ML-r2SCAN meta-GGA predicts that amorphous Si81Y19 oxide (remark: a learned potential made the glass) has an estimated electronic gap counting tail states of 4.83 eV.

ML-r2SCAN meta-GGA predicts that SiTaYZrOxNy glass (Si:Ta:Y:Zr = 53:26:17:4, O:N = 60:40) (remark: a learned potential made the glass) has an estimated electronic gap counting tail states of 2.68 eV.

ML-HSE06 hybrid DFT gives Ga0.23Ge0.04Se0.73 glass (remark: a learned potential made the glass) an estimated electronic band gap ignoring tail states of 1.94 eV.

ML-r2SCAN+D3 predicts that Ge0.42Te0.47Se0.11 glass (remark: a learned potential made the glass) has an estimated electronic band gap ignoring tail states of 0.99 eV.

ML-HSE06 hybrid DFT gives amorphous Y45La32Si23 oxide (remark: a learned potential made the glass) an estimated electronic gap counting tail states of 5.27 eV.

ML-HSE06 hybrid DFT gives GaAlOxNy glass (Ga:Al = 56:44, O:N = 73:27) (remark: a learned potential made the glass) an estimated electronic gap counting tail states of 3.50 eV.

ML-r2SCAN+D3 predicts that As0.18Sb0.09Se0.14S0.59 glass (remark: a learned potential made the glass) has an estimated electronic band gap ignoring tail states of 1.73 eV.

ML-r2SCAN meta-GGA gives amorphous Sr53La28Al19 oxide (remark: a learned potential made the glass) an estimated electronic gap counting tail states of 3.44 eV.

ML-r2SCAN meta-GGA predicts that SiScAlOxNy glass (Si:Sc:Al = 84:8:8, O:N = 90:10) (remark: a learned potential made the glass) has an estimated electronic gap counting tail states of 3.82 eV.

ML-HSE06 hybrid DFT predicts that Al0.64Sr0.15Si0.13La0.08O1.49 glass (remark: a learned potential made the glass) has an estimated electronic gap counting tail states of 5.28 eV.

ML-r2SCAN meta-GGA gives Mg0.55La0.34Si0.11O1.28 glass (remark: a learned potential made the glass) an estimated electronic gap counting tail states of 3.86 eV.

ML-r2SCAN+D3 gives amorphous As41Te45Se14 (remark: a learned potential made the glass) an estimated electronic band gap ignoring tail states of 1.11 eV.

ML-r2SCAN meta-GGA gives amorphous Mg52Al39Ti9 oxide (remark: a learned potential made the glass) an estimated electronic gap counting tail states of 3.45 eV.

ML-r2SCAN meta-GGA gives amorphous As79Y21 oxynitride with 12% N (remark: a learned potential made the glass) an estimated electronic gap counting tail states of 2.99 eV.

ML-r2SCAN+D3 gives Si0.12Sb0.21Te0.67 glass (remark: a learned potential made the glass) an estimated electronic band gap ignoring tail states of 1.08 eV.

ML-HSE06 hybrid DFT predicts that amorphous Si68Al18La14 oxide (remark: a learned potential made the glass) has an estimated electronic gap counting tail states of 5.73 eV.

ML-r2SCAN meta-GGA predicts that amorphous Al49Y26Si25 oxide (remark: a learned potential made the glass) has an estimated electronic gap counting tail states of 4.45 eV.

ML-HSE06 hybrid DFT gives amorphous S84Al9Ti7 oxynitride with 7% N (remark: a learned potential made the glass) an estimated electronic gap counting tail states of 3.97 eV.

ML-HSE06 hybrid DFT predicts that amorphous As69Y31 oxynitride with 40% N (remark: a learned potential made the glass) has an estimated electronic gap counting tail states of 3.48 eV.

ML-HSE06 hybrid DFT gives amorphous Ge95Mg5 oxide (remark: a learned potential made the glass) an estimated electronic gap counting tail states of 4.68 eV.

ML-HSE06 hybrid DFT predicts that Ga0.09Ge0.43Si0.11Se0.37 glass (remark: a learned potential made the glass) has an estimated electronic band gap ignoring tail states of 1.75 eV.

ML-HSE06 hybrid DFT gives Si0.69Ta0.31O2.155 glass (remark: a learned potential made the glass) an estimated electronic gap counting tail states of 5.31 eV.

ML-HSE06 hybrid DFT gives amorphous Si64Sc36 oxide (remark: a learned potential made the glass) an estimated electronic gap counting tail states of 5.61 eV.

ML-r2SCAN meta-GGA predicts that amorphous Si65Ta22Sc13 oxynitride with 30% N (remark: a learned potential made the glass) has an estimated electronic gap counting tail states of 2.72 eV.

ML-HSE06 hybrid DFT predicts that Ga0.3Ge0.27As0.43 glass (remark: a learned potential made the glass) has an estimated electronic band gap ignoring tail states of 1.83 eV.

ML-HSE06 hybrid DFT gives amorphous Ge50Te41Se9 (remark: a learned potential made the glass) an estimated electronic band gap ignoring tail states of 1.30 eV.

ML-r2SCAN meta-GGA gives amorphous Si63La32Sc5 oxide (remark: a learned potential made the glass) an estimated electronic gap counting tail states of 4.54 eV.

ML-HSE06 hybrid DFT gives amorphous Si₀.₈₅Mg₀.₁₃Ta₀.₀₂Ox (remark: a learned potential made the glass) an estimated electronic gap counting tail states of 5.65 eV.

ML-r2SCAN meta-GGA predicts that amorphous Al66Ta18Si16 oxide (remark: a learned potential made the glass) has an estimated electronic gap counting tail states of 3.94 eV.

ML-HSE06 hybrid DFT predicts that amorphous As8Ge17Ga26S49 (remark: a learned potential made the glass) has an estimated electronic band gap ignoring tail states of 2.40 eV.

ML-HSE06 hybrid DFT predicts that Si0.42Al0.37La0.21O1.71 glass (remark: a learned potential made the glass) has an estimated electronic gap counting tail states of 5.62 eV.

ML-r2SCAN+D3 predicts that Ga0.32Si0.11As0.14S0.43 glass (remark: a learned potential made the glass) has an estimated electronic band gap ignoring tail states of 2.07 eV.